Rough figures, taken from calculations and perturbed at random

monoclinic HfO<sub>2</sub>, defect pair of substitutional yttrium on the hafnium site and substitutional scandium on the hafnium site / approximate HSE06 / binding energy (neutral pair from neutral constituents, isolated defects minus complex): 0.49 eV